# ML estimates for materials that may not exist (not simulated directly)

With ML-r²SCAN+U and HSE06, we obtain for MnSnF4 [C2] a static dielectric constant of 16.7.

With ML-r2SCAN, we obtain for LiMo2SbO8 [C2/c] a static dielectric constant of 20.3.

Calculations on RaB2Te2O9 [Cc] with ML-HSE06 yield a static dielectric constant of 12.5.

With ML-r2SCAN, we obtain for NiLi2SiO4 [Pc] a static dielectric constant of 6.22.

Calculations on Tl2MgS4 [Fddd] with ML-r²SCANh yield a static dielectric constant of 13.2.

With ML-r²SCAN and r²SCAN+rVV10, we obtain for SnP2Se6 [R3] a static dielectric constant of 11.9.

Calculations on AlHSiO4 [P2/m] with ML-r2SCAN yield a static dielectric constant of 9.0.

Calculations on BaAl2O7Lu2 [R32] with ML-r²SCAN0 yield a static dielectric constant of 9.7.

With ML-r²SCAN+U, with HSE06's ε∞, we obtain for CuBaO2 [Cmcm] a static dielectric constant of 14.6.

Calculations on LuZnGaO4 [P21/m] with ML-r2SCAN yield a static dielectric constant of 13.2.

Calculations on ordered Al1.5Ga0.5BAs3 [Pmmm] with ML-r²SCANh yield a static dielectric constant of 11.2.

Calculations on AlGaCuF7 [Imma] with ML-r2SCAN yield a static dielectric constant of 6.45.

Calculations on Mn(BF4)2 [P2/c] with ML-r²SCAN+U+rVV10 and HSE06 yield a static dielectric constant of 4.32.

Calculations on MgAsSe3 [C2/m] with ML-r²SCAN+rVV10 yield a static dielectric constant of 9.7.

With ML-r2SCAN, we obtain for MgCo7O8 [P21/c] a static dielectric constant of 13.6.

With ML-r2SCAN, we obtain for NiGaCaAsSe2O3 [Pnma] a static dielectric constant of 12.0.

With ML-r2SCAN, we obtain for Ca5La4Zr2B2RuO20 [P-1] a static dielectric constant of 23.1.

With ML-r²SCAN+U, we obtain for Ta2Fe2O7 [C2/m] a static dielectric constant of 14.2.

Calculations on Gd2Si4O11 [C2221] with ML-r2SCAN yield a static dielectric constant of 7.8.

Calculations on CuAl3TeS4 [C2/m] with ML-r²SCAN and r²SCAN+rVV10 yield a static dielectric constant of 7.5.

Calculations on In2AlTe3 [C2/m] with ML-r²SCAN and r²SCAN+rVV10 yield a static dielectric constant of 10.8.

With ML-r2SCAN, we obtain for CuB5Se8 [F-43m] a static dielectric constant of 10.2.

With ML-r²SCANh, we obtain for In2BaO4 [Pnma] a static dielectric constant of 13.7.

Calculations on GaCa3P3 [Pnma] with ML-r2SCAN yield a static dielectric constant of 17.0.